These calculated values have been blurred a little, so none is exact.

The approximate HSE functional places the binding energy (positive if they attract) (between neutral defects) for a nitrogen–zirconium defect pair (N_O–Zr_Sc) in cubic scandium oxide at 3.8 eV.
In approximate HSE, the binding energy (positive if they attract) (between neutral defects) associated with Al on Hf's site next to N on O's site in HfZrO4 (Pc, an ordered alloy) is about 1.70 eV.
In the case of a nitrogen–phosphorus defect pair (N_Te–P_Te) in cubic zinc telluride, the binding energy (positive if they attract) (between neutral defects) from approximate HSE is about 0.23 eV.
For a magnesium–fluorine defect pair (Mg_Si–F_i) in α-quartz silica (P3221, no. 154) (remark: Mg_Si–F_i(0) can rearrange into a lower defect; Mg_Si–F_i can rearrange into a lower defect; the host may rearrange around Mg_Si(0); F_i can rearrange into a lower defect), we find the approximate HSE binding energy (positive if they attract) (between neutral defects) to be about 1.96 eV.
Applied to a niobium–strontium defect pair (Nb_Zr–Sr_Zr) in monoclinic zirconia (P21/c, no. 14) (remark: the host may rearrange around Sr_Zr(0)), approximate HSE gives the binding energy (positive if they attract) (between neutral defects) as 3.07 eV.
Checked the approximate HSE binding energy (positive if they attract) (between neutral defects) for a tellurium–carbon defect pair (Te_Si–C_i) in diamond cubic silicon (Fd-3m, no. 227) (remark: the host may rearrange around Te_Si–C_i(0)) and got about 1.80 eV.
According to approximate HSE, the binding energy (positive if they attract) (between neutral defects) for F on O's site next to a vacancy of La in hexagonal La2O3 (P-3m1) (remark: the host may rearrange around F_O–v_La(0); F_O–v_La can rearrange into a lower defect; a level of F_O(0) may be missing; the host may rearrange around v_La(0)) equals about 4.6 eV.
